TaHfLuN4 in Pnma, #62 by ML-hybrid DFT (HSE06) => birefringence 0.161
InGe3Te6SeS3 in P-1, #2 by ML-DFT (r2SCAN) => birefringence 0.654
Nb2CrSO10 in C2/c by ML-hybrid DFT (HSE06) => birefringence 0.150
Ga6Ca4O12Te in I-43m, #217 by ML-DFT (r2SCAN) => birefringence 0.006
Ni3Pa2Se8 in Pbam, #55 by ML-DFT (r2SCAN) => birefringence 0.289
MgCu4Si2S7 in C2, #5 by ML-r²SCAN and PBEsol+U => birefringence 0.071
ZnNa2O2 in Ibam, #72 by ML-hybrid DFT (HSE06) => birefringence 0.095
Cs2SeBr4Cl2 in I4/mmm, #139 by ML-HSEsol, of the electrons alone, at long wavelengths => birefringence 0.254
Tl3TaS4 in I-43m by ML-r²SCAN and r²SCAN+rVV10 => birefringence 0.000
HfMgN2 in P3m1, #156 by ML-hybrid DFT (HSE06) => birefringence 0.290
Sr2ZnO3 in Cmc21 by ML-hybrid DFT (HSE06) => birefringence 0.031
C3H5NO2SMg in P212121, #19 by ML-hybrid DFT (HSE06) => birefringence 0.084